Formula; Symmetry; Case; Method; Remark; E_form (E_F at midgap) [eV]
RaCa(BO3)F; Cm; V_O defect, in the growth environment that most promotes this defect; ML-r2SCAN with HSE06 band edges; further charges may be stable; 1.0